Estimates, from a fitted model

For each compound: ML-estimated hardness [GPa]; ML-estimated bulk modulus [GPa]; ML-estimated thermal conductivity [W/(m K)]; ML-estimated melting temperature [K]
CeSiCo3 (Pm-3m), 7.2 131 10 1546
FeHN<sub>2</sub>, 5.3 112 23 1024
Ge<sub>0.5</sub>Sn<sub>0.5</sub>H<sub>4</sub>, 1.19 6.9 3.3 202
S<sub>0.6</sub>Te<sub>0.4</sub> (#152), 0.98 16.2 1.7 576
CeCu1.03Pd0.08As2, 3.92 87 4.2 1512
In<sub>3</sub>Au intermetallic (#223), 1.23 60 33 551
Te<sub>2</sub>Mo<sub>3</sub>S<sub>12</sub>, 1.51 22.6 2.4 817
titanium tin telluride (Ti<sub>8</sub>Sn<sub>3</sub>Te<sub>7</sub>), 3.20 62 1.4 1528
copper mercury aluminum sulfide (CuHg<sub>2</sub>AlS<sub>4</sub>), 1.71 68 0.9 1254
FeMoP, 11.3 242 10 1845
ZnMgSi2O6, 10.5 129 4.9 1607
CrMnMgBeNi, 6.3 108 12 1260
Ca<sub>8</sub>Ta intermetallic, 0.66 20.6 14 964
GeNi<sub>2</sub>, 3.81 178 22 1310
tantalum chromium boride (TaCrB<sub>4</sub>), 24.6 273 38 2678
europium cerium silver sulfide (EuCeAgS<sub>3</sub>), 1.93 58 1.1 1610
AlBIr (#63), 12.1 226 22 1767
Ni5AlB2, 10.6 208 24 1440
gadolinium tin germanide (Gd<sub>2</sub>SnGe<sub>2</sub>) (#127), 2.85 71 9 1422
Lu5Co4, 4.38 81 2.3 1257
Al<sub>2</sub>Ir<sub>2</sub>Y<sub>3</sub> intermetallic, 6.6 106 9 1637
ScNi3B, 9.6 173 23 1577
Pt1.959Ir0.012Fe1.04Ni0.962Cu0.027, 2.93 222 45 1637
cobalt telluride (Co<sub>5</sub>Te), 3.25 130 12 1424
Mn<sub>2.62</sub>Pt<sub>0.38</sub>In intermetallic, 3.98 89 6.9 1386
MnBeCrFeSi, 11.5 174 6.7 1568
Nb<sub>4.77</sub>Se<sub>0.16</sub>Te<sub>3.84</sub>, 4.05 85 4.1 1745
MnGaAg<sub>2</sub> intermetallic, 1.73 89 37 1068
Ca5Ga8Ru3O23, 8.1 115 2.6 1645
Nb<sub>1.2</sub>Mn<sub>1.8</sub> intermetallic (#194), 8.5 167 7.6 1736
niobium vanadium selenide (Nb<sub>0.5</sub>V<sub>4.5</sub>Se<sub>8</sub>), 3.91 72 1.9 1455
Ge<sub>3</sub>Ni<sub>2</sub>, 5.1 135 34 1063